interface of InxAl1−xN (x = 0.25) with In0.0625Al0.3125Ga0.625N, strained to GaN (0001) | ML-HSE06 + spin-orbit coupling (remark: this method failed a lab check) | conduction band offset (In0.0625Al0.3125Ga0.625N relative to In0.25Al0.75N): 0.10 eV
monoclinic In3PTe3 (Cc) | ML-r2SCAN | ε_s: 14.7
a-ITZO (Sn:In:Zn = 41:37:22) | ML-r2SCAN (remark: a learned potential made the glass) | static k value: 15.3
orthorhombic Gd3TaSn4O14 (P212121) | ML-r²SCAN+rVV10 | m_h: 4.8 m0